# Properties predicted by machine learning for possibly hypothetical materials (not calculations)

Compound & Space group & System & Functional & Remark & Result \\
\hline
tetragonal Cu2BeSnTe4 & I-4, No. 82 & V_Cu^{0} center, Cu-rich & ML-r²SCAN & - & defect formation energy 0.24 eV \\
monoclinic Li2Dy2NbAsO8 & P2_1, No. 4 & - & ML-GW (G0W0@r2SCAN) & 4f levels left out & estimated bandgap energy 4.83 eV \\
SiIrO4 & Im-3 & (100) surface, from the bulk band edges & ML-HSE & - & ionization energy 7.78 eV \\
tetragonal Y3Ag2Ga & P4/mmm, No. 123 & (112) face & ML-r²SCAN & - & surface energy σ 1.14 J/m^2 \\
TiNi on AlAs(001) & - & - & ML-r²SCAN & - & specific interface energy γ_i 0.50 J/m^2 \\
amorphous Se-Ga-Ag (43 at.% Ga and 4 at.% Ag, balance Se) & - & - & ML-r2SCAN+rVV10 & a learned potential made the glass & density (d) 5.04 g cm⁻³ \\
monoclinic Cu3BiSe4 & C2/m, No. 12 & V_Se^{0} center, Se-rich & ML-r2SCAN+rVV10 & - & defect formation energy 1.18 eV \\
SrHfO3/Ca0.5Sr0.5SnO3 heterojunction, strained to KNbO3 (001) & - & - & an ML model of a dielectric-dependent hybrid + spin-orbit coupling & this method failed a lab check & VBO (SrHfO3 relative to Sr0.5Ca0.5SnO3) 0.27 eV \\